nickel in gold at 650 K; ML-r²SCAN; free energy of grain boundary segregation -0.2 eV
calcium in copper at 650 K; ML-r²SCAN; free energy of grain boundary segregation -1.4 eV